Machine-learning estimates, not calculations

estimated r2SCAN predicts that Ta-site Ga with an adjacent Ta vacancy in TaC (rock-salt) has a kinetic barrier to long-range diffusion of 4.76 eV.

surrogate HSE06 predicts that Li on the Zr sublattice directly beside the Se-on-O substitution in zircon, ZrSiO4 has a binding energy at E_F = mid-gap of 0.71 eV.

ML-estimated HSE06 predicts that a Cu_i interstitial beside substitutional Na on the Mg sublattice in periclase (MgO) has a binding energy (positive if they attract) (Na_Mg(-1) + Cu_i(+2) → Na_Mg–Cu_i(+1)) of 1.07 eV.

estimated HSE06 predicts that the V_Si-Na_i pair in diamond cubic Si has a fixed-charge binding energy for v_Si(-1) + Na_i(+1) → v_Si–Na_i(0) of 1.02 eV.

ML-predicted HSE06 predicts that the Mg_La-Sb_Al pair in rhombohedral LaAlO3 has a binding energy, neutral complex from neutral partners of 3.69 eV.

ML-estimated HSE06 predicts that W incorporated on the Hf sublattice neighboring the vanadium interstitial in orthorhombic HfO<sub>2</sub> (hafnia) in Pca2<sub>1</sub>, #29 (remark: shallow levels aren't counted) has a charge-state transition level (-1/-2) referenced to the VBM of 4.87 eV.

ML-r2SCAN predicts that interstitial Nb atoms carrying total charge +3 in BAs (zinc-blende) has a migration barrier of 2.74 eV.

surrogate HSE06 gives the nearest-neighbour pair of one S atom in place of a host O atom and interstitial F in monoclinic ZrO2 in P21/c a binding energy of the pair in charge state +5 of 2.56 eV.

ML-HSE06 predicts that a sulfur atom occupying a carbon site beside sulfur on the carbon site in 4H-SiC (remark: shallow levels aren't counted) has a transition level below conduction band (+2/+1) of 0.42 eV.

estimated r2SCAN predicts that vacancy-mediated Te diffusion in ZnSe in F-43m (zinc-blende, on Se's site, paired with a vacancy of Se, charge +2) has a migration energy of 1.76 eV.

surrogate HSE06 gives substitutional phosphorus on the antimony sublattice next to a sodium interstitial in zinc-blende GaSb a neutral binding energy of -0.06 eV.

surrogate HSE06 predicts that Al at a site normally held by C adjacent to one Cd atom in place of a host C atom in cubic diamond (C) has an energy gain upon Al_C(-1) + Cd_C(+1) → Al_C–Cd_C(0) of 4.14 eV.